Properties predicted by machine learning

When a Cu atom occupying a Ga lattice site in Sr₂GaSiP [P2₁/m, No. 11] is calculated with ML-r²SCAN+rVV10 with HSE06 band edges (remark: further charges may be stable), the (0/−1) level relative to the valence band maximum is 0.15 eV. We ran ML-hybrid DFT (HSE06) on Bi vacancy in LaBiTl2O2Se2 [P4mm] (remark: further charges may be stable) and found that its (0/−1) level relative to the valence band maximum is 0.03 eV. When a Re atom occupying an Au lattice site in LiYAuAl [F4̄3m, No. 216] is calculated with ML-r²SCAN+rVV10 with HSE06 band edges (remark: further charges may be stable), the (0/−1) level relative to the valence band maximum is 0.28 eV. We ran ML-hybrid DFT (HSE06) on a Cd-on-Te antisite in CdBeTe₂ [I4̄2d, No. 122] (remark: further charges may be stable) and found that its (0/−1) level relative to the valence band maximum is 1.84 eV.